Machine-learning estimates for possibly hypothetical materials.

[ML-r²SCAN+rVV10] K3TeSe3Br (R3m): splitting between the lowest and second-lowest conduction bands = 0.28 eV
[ML-r²SCAN+rVV10] V2OF8 (P2/c): splitting between the lowest and second-lowest conduction bands = 0.00 eV
[ML-r²SCAN] NiFeO2 (Pna21): splitting between the lowest and second-lowest conduction bands = 0.17 eV
[ML-r²SCAN+rVV10] SrSb2O4 (C2/m): splitting between the lowest and second-lowest conduction bands = 0.30 eV
[ML-r²SCAN] ZnCaSe2 (Pna21): splitting between the lowest and second-lowest conduction bands = 0.59 eV
[ML-r²SCAN] Hg2CaO3 (C2): splitting between the lowest and second-lowest conduction bands = 1.40 eV
[ML-r²SCAN+rVV10] SnZn4GeS8 (Imma): splitting between the lowest and second-lowest conduction bands = 0.88 eV
[ML-r²SCAN+rVV10] C12H12Cl2Sr2O3 (P4/nmm): splitting between the lowest and second-lowest conduction bands = 0.01 eV
[ML-r²SCAN+rVV10] RbIBrCl (R3m): splitting between the lowest and second-lowest conduction bands = 2.96 eV
[ML-r²SCAN] Np2AgBa3O9 (P-3m1): splitting between the lowest and second-lowest conduction bands = 0.12 eV
[ML-r²SCAN+rVV10] Cs4Na2CdSi2S8 (C2/m): splitting between the lowest and second-lowest conduction bands = 0.40 eV
[ML-r²SCAN] Hf3AgO4N (Pbca): splitting between the lowest and second-lowest conduction bands = 0.12 eV
[ML-r²SCAN] Er2Te3O12 (Pbcn): splitting between the lowest and second-lowest conduction bands = 0.48 eV
[ML-r²SCAN] LaCaSrSbO6 (Pc): splitting between the lowest and second-lowest conduction bands = 0.21 eV
[ML-r²SCAN] Sr2TeF2 (I4/mmm): splitting between the lowest and second-lowest conduction bands = 0.47 eV
[ML-r²SCAN+rVV10] TlBiCl6 (C2): splitting between the lowest and second-lowest conduction bands = 1.39 eV